Estimates, from a fitted model

For each compound: ML-estimated bulk modulus K [GPa]; ML-estimated polycrystalline Young's modulus [GPa]
Ti7Al3N4 is 181, 286
SnCo<sub>2</sub>Si is 171, 226
MnH6GeO6 is 64, 73
Fe<sub>3</sub>Ga<sub>2</sub>Si<sub>3</sub>O<sub>12</sub> is 175, 207
Fe<sub>3</sub>Al<sub>2</sub>Ge<sub>3</sub>O<sub>12</sub> is 177, 212
Ca2EuH6 is 42.9, 74
TaI<sub>5</sub> is 11.2, 18.3
Ni<sub>2</sub>InY<sub>2</sub> is 79, 101
LuNb2 is 111, 78
K<sub>5</sub>Al<sub>3</sub>Si<sub>6</sub>Bi<sub>2</sub>O<sub>22</sub> is 59, 85
Cu<sub>0.97</sub>Pd<sub>0.03</sub> is 143, 130
CoHoS<sub>3</sub> is 87, 117
InNaSi<sub>2</sub>S<sub>6</sub> is 31.5, 42.6
Hf<sub>0.7</sub>Zr<sub>0.3</sub> is 103, 125
LaHS is 76, 115
NbGdSr<sub>2</sub>O<sub>6</sub> is 140, 172
Nb<sub>3</sub>NO<sub>6</sub> is 183, 206
NiF is 104, 103
Re<sub>0.94</sub>Ni<sub>0.06</sub> is 368, 463
Sn<sub>7</sub>Ti<sub>2</sub>O<sub>11</sub> is 40.1, 67
SeP2S7 is 11.3, 18.5
GaLiH<sub>4</sub> (Pnma, no. 62) is 10.3, 18.1
Bi<sub>2</sub>Cd<sub>2</sub>Sr is 38.8, 40.3
Ca<sub>6</sub>Ba<sub>0.2</sub>Sn<sub>0.8</sub>O<sub>8</sub> is 112, 168